Surrogate-model predictions

{"formula": "elemental silicon", "case": "Fe-Se pair (Fe_i–Se_Si)", "xc": "surrogate DFT-HSE06", "Eb for Se_Si^{×} + Fe_i^{×} ⇌ (Se_Si–Fe_i)^{×} (isolated defects minus complex) [eV]": 0.57}
{"formula": "HfO2", "sg": "Pca21", "case": "W on Hf's site next to interstitial Cr", "xc": "ML-predicted DFT-HSE06", "Eb for W_Hf′ + Cr_i^{×} ⇌ (W_Hf–Cr_i)′ (isolated defects minus complex) [eV]": 1.07}
{"formula": "wurtzite GaN", "sg": "P63mc", "case": "Sr on Ga's site next to a vacancy of Ga", "xc": "ML-DFT-HSE06", "Eb for EF at midgap (isolated defects minus complex) [eV]": 1.24}